Estimates from a network trained on simulations for possibly hypothetical materials (not simulated directly).

When a-Si0.77Ca0.23O0.36N0.94 is calculated with ML-r²SCAN+rVV10 (remark: a learned potential made the glass), the tensile modulus is 156 GPa.
We ran ML-r²SCAN+rVV10 on amorphous Hf75Sc20Si5 oxynitride with 70% N (remark: a learned potential made the glass) and found that its tensile modulus is 165 GPa.
When a-SiO2–P2O5–ZnO–Al2O3 (77 mol% SiO2, 10.3 mol% P2O5, 8 mol% ZnO, 4.6 mol% Al2O3) is calculated with ML-r²SCAN+rVV10 (remark: a learned potential made the glass), the tensile modulus is 61 GPa.
When Ti68Ta14Si18 metallic glass (at.%) is calculated with ML-r²SCAN (remark: a learned potential made the glass; the modulus is about 15% above a fully relaxed glass's), the tensile modulus is 128 GPa.
We ran ML-r²SCAN on Fe93Zr3P4 metallic glass (at.%) (remark: a learned potential made the glass; the modulus is about 15% above a fully relaxed glass's) and found that its tensile modulus is 143 GPa.
When a-Ga18Ta14Te39Se29 (at.%) is calculated with ML-r²SCAN+rVV10 (remark: a learned potential made the glass), the tensile modulus is 28.0 GPa.
When amorphous Zr55Hf36Al9 oxide is calculated with ML-r²SCAN+rVV10 (remark: a learned potential made the glass), the tensile modulus is 144 GPa.
When a-TiO2–Sc2O3 (74.2 mol% TiO2, 25.8 mol% Sc2O3) is calculated with ML-r²SCAN+rVV10 (remark: a learned potential made the glass), the tensile modulus is 130 GPa.
When amorphous Al33Se67 is calculated with ML-r²SCAN+rVV10 (remark: a learned potential made the glass), the tensile modulus is 29.1 GPa.
We ran ML-r²SCAN+rVV10 on amorphous Hf79Zr13Y8 oxynitride with 50% N (remark: a learned potential made the glass) and found that its tensile modulus is 158 GPa.
When a-Co18C68H14 (at.%, ρ = 2.053 g/cm³) is calculated with ML-r²SCAN+rVV10 (remark: a learned potential made the glass), the tensile modulus is 177 GPa.
When a-Al2O3–HfO2–ZrO2–Nb2O5 (35.7 mol% Al2O3, 30 mol% HfO2, 27.1 mol% ZrO2, 7.1 mol% Nb2O5) is calculated with ML-r²SCAN+rVV10 (remark: a learned potential made the glass), the tensile modulus is 143 GPa.
When a-TiO2–HfO2–Lu2O3 (55.2 mol% TiO2, 34.3 mol% HfO2, 10.5 mol% Lu2O3) is calculated with ML-r²SCAN+rVV10 (remark: a learned potential made the glass), the tensile modulus is 129 GPa.
When Fe82B14C4 metallic glass (at.%) is calculated with ML-r²SCAN (remark: a learned potential made the glass; the modulus is about 15% above a fully relaxed glass's), the tensile modulus is 168 GPa.
When amorphous Mg60S40 oxynitride with 39% N is calculated with ML-r²SCAN+rVV10 (remark: a learned potential made the glass), the tensile modulus is 104 GPa.
We ran ML-r²SCAN+rVV10 on amorphous Fe57Si43 oxynitride with 12% N (remark: a learned potential made the glass) and found that its tensile modulus is 89 GPa.
When amorphous C76N8Si16 at 3.523 g/cm³ is calculated with ML-r²SCAN+rVV10 (remark: a learned potential made the glass), the tensile modulus is 575 GPa.
We ran ML-r²SCAN+rVV10 on a-Al0.72Si0.2Ba0.08O0.88N0.45 (remark: a learned potential made the glass) and found that its tensile modulus is 148 GPa.
We ran ML-r²SCAN+rVV10 on a-Cu20Te47S33 (at.%) (remark: a learned potential made the glass) and found that its tensile modulus is 23.1 GPa.
When a-Ge5Si80Te2Se13 (at.%) is calculated with ML-r²SCAN+rVV10 (remark: a learned potential made the glass), the tensile modulus is 79 GPa.
When amorphous Zr48Ga13Se39 is calculated with ML-r²SCAN+rVV10 (remark: a learned potential made the glass), the tensile modulus is 81 GPa.
When a-Y37Sb26Se37 (at.%) is calculated with ML-r²SCAN+rVV10 (remark: a learned potential made the glass), the tensile modulus is 49.9 GPa.
When a-Si0.72Al0.28O0.59N0.85 is calculated with ML-r²SCAN+rVV10 (remark: a learned potential made the glass), the tensile modulus is 189 GPa.
We ran ML-r²SCAN+rVV10 on a-Al0.53Si0.27Sc0.2O0.65N0.65 (remark: a learned potential made the glass) and found that its tensile modulus is 173 GPa.
We ran ML-r²SCAN on Mo42Ni37B21 metallic glass (at.%) (remark: a learned potential made the glass; the modulus is about 15% above a fully relaxed glass's) and found that its tensile modulus is 191 GPa.
We ran ML-r²SCAN+rVV10 on a-Al0.35Si0.28B0.19Zr0.18O0.29N0.96 (remark: a learned potential made the glass) and found that its tensile modulus is 182 GPa.
When a-Al0.84B0.16O0.23N0.85 is calculated with ML-r²SCAN+rVV10 (remark: a learned potential made the glass), the tensile modulus is 218 GPa.
We ran ML-r²SCAN+rVV10 on a-Si78C11N11 (ρ = 2.268 g/cm³) (remark: a learned potential made the glass) and found that its tensile modulus is 124 GPa.
When a-Ga2O3–ZnO (49.3 mol% Ga2O3, 50.7 mol% ZnO) is calculated with ML-r²SCAN+rVV10 (remark: a learned potential made the glass), the tensile modulus is 102 GPa.
We ran ML-r²SCAN+rVV10 on a-HfO2–ZrO2–Nb2O5–Lu2O3 (52.9 mol% HfO2, 29.4 mol% ZrO2, 10 mol% Nb2O5, 7.6 mol% Lu2O3) (remark: a learned potential made the glass) and found that its tensile modulus is 130 GPa.
We ran ML-r²SCAN+rVV10 on a-Hf0.87Si0.13O0.84N0.77 (remark: a learned potential made the glass) and found that its tensile modulus is 162 GPa.
When a-Fe58B35P3C4 (at.%) is calculated with ML-r²SCAN (remark: a learned potential made the glass; the modulus is about 15% above a fully relaxed glass's), the tensile modulus is 220 GPa.